SrInBP2O8(OH)2 (C2/c, No. 15)
functional: ML-r²SCAN+U and HSE06
static relative permittivity: 8

amorphous Ti22Ge14Se64
functional: ML-r²SCAN+rVV10
remark: a learned potential made the glass
per-atom formation energy: -0.7 eV/atom